Machine-learning estimates, not calculations

- HfO2(110) [Pca2_1] deposited on KMgF3(100) [Pm-3m]: ML-r²SCAN+rVV10 work of separation 1.34 J/m²
- PrHg(110) [Pm-3m] deposited on MoP(10-10) [P-6m2]: ML-r²SCAN+rVV10 work of separation 2.48 J/m²
- Sb(0001) [R-3m] deposited on Ca2SnO4(010) [Pbam]: ML-r²SCAN+rVV10 (remark: this method failed a lab check: work of separation) work of separation 0.55 J/m²
- Be(0001)/Ta2O5(110) stack: ML-r²SCAN+rVV10 (remark: this method failed a lab check: a work of adhesion's change between two substrates) work of separation 1.07 J/m²
- VP(10-10) [P6_3/mmc] deposited on TiB(101) [Pnma]: ML-r²SCAN+rVV10 work of separation 3.39 J/m²
- P213 CoSi(100) on P6/mmm YGa2(10-11): ML-r²SCAN+rVV10 work of separation 2.42 J/m²
- CdTe(110) [F-43m] deposited on Na3OCl(110) [Pm-3m]: ML-r²SCAN+rVV10 work of separation 0.65 J/m²
- TiGa3(112) [I4/mmm] deposited on YSi2(001) [I4_1/amd]: ML-r²SCAN+rVV10 work of separation 2.06 J/m²
- Sn(101) [I4_1/amd] deposited on Pb3O4(110) [Pbam]: ML-r²SCAN+rVV10 (remark: this method failed a lab check: work of separation) work of separation 0.73 J/m²
- La4Ti3O12(0001) [R-3] deposited on ZnF2(101) [P4_2/mnm]: ML-r²SCAN+rVV10 work of separation 0.79 J/m²
- LaRh2(100) [Fd-3m] deposited on RbLaO2(10-14) [R-3m]: ML-r²SCAN+rVV10 (remark: this method failed a lab check: work of separation) work of separation 1.29 J/m²
- Y(0001)/VB(101) stack: ML-r²SCAN+rVV10 (remark: this method has passed no lab check, and failed one on pairs that react) work of separation 3.18 J/m²
- Be(0001)/LiF(110) stack: ML-r²SCAN+rVV10 (remark: this method failed a lab check: a work of adhesion's change between two substrates) work of separation 0.55 J/m²
- V2C(010) [Pbcn] deposited on LiPd(0001) [P-6m2]: ML-r²SCAN+rVV10 work of separation 3.54 J/m²
- CaTiO3(001) [Pnma] deposited on LaAsTe(001) [Pnma]: ML-r²SCAN+rVV10 work of separation 0.85 J/m²
- Hf(10-10) [P6_3/mmc] deposited on ZrS2(0001) [P-3m1]: ML-r²SCAN+rVV10 (remark: this method failed a lab check: work of separation) work of separation 2.23 J/m²
- P63/mcm Ti5Si3(10-10) on Fm-3m Mg2Ge(110): ML-r²SCAN+rVV10 (remark: this method failed a lab check: work of separation) work of separation 2.19 J/m²
- RuB2(100) [Pmmn] deposited on SiC2N4(111) [Pn-3m]: ML-r²SCAN+rVV10 (remark: this method failed a lab check: work of separation) work of separation 1.47 J/m²
- NdZn(110) [Pm-3m] deposited on YSi2(001) [I4_1/amd]: ML-r²SCAN+rVV10 work of separation 2.21 J/m²
- ThN(100) [Fm-3m] deposited on TiN(100) [Fm-3m]: ML-r²SCAN+rVV10 work of separation 1.49 J/m²
- Ti2O3(11-20) [R-3c] deposited on Hf2S(0001) [P6_3/mmc]: ML-r²SCAN+rVV10 work of separation 2.91 J/m²
- AlF3(11-20) [R-3c] deposited on HgCdO2(11-1) [C2/m]: ML-r²SCAN+rVV10 work of separation 0.66 J/m²
- ErAs(100) [Fm-3m] deposited on Al2O3(0001) [R-3c]: ML-r²SCAN+rVV10 (remark: this method failed a lab check: work of separation) work of separation 1.34 J/m²
- Fm-3m LaSe(100) on P63/mmc Re(10-11): ML-r²SCAN+rVV10 work of separation 2.16 J/m²
- TaTe4(100) [P4/mcc] deposited on Pt3Si(11-1) [C2/m]: ML-r²SCAN+rVV10 work of separation 1.3 J/m²
- TaB(111) [Cmcm] deposited on HfRu(100) [Pm-3m]: ML-r²SCAN+rVV10 work of separation 5.36 J/m²
- LaNi2(111) [Fd-3m] deposited on HfRu(110) [Pm-3m]: ML-r²SCAN+rVV10 work of separation 3.13 J/m²
- Rh(111)/Sn-ended Zr2SnC(0001) stack: ML-r²SCAN+rVV10 (remark: this method has passed no lab check, and failed one on pairs that react) work of separation 3.77 J/m²
- Ni2Si(001) [Pnma] deposited on BaNiO3(10-10) [P6_3/mmc]: ML-r²SCAN+rVV10 (remark: this method failed a lab check: work of separation) work of separation 1.38 J/m²
- Yb(100) [Fm-3m] deposited on Zr3AlN(001) [Cmcm]: ML-r²SCAN+rVV10 work of separation 1.93 J/m²
- Fm-3m Na2Se(110) on R-3c AlF3(10-14): ML-r²SCAN+rVV10 work of separation 0.97 J/m²
- TaTe2(20-1) [C2/m] deposited on Dy(10-11) [P6_3/mmc]: ML-r²SCAN+rVV10 work of separation 1.99 J/m²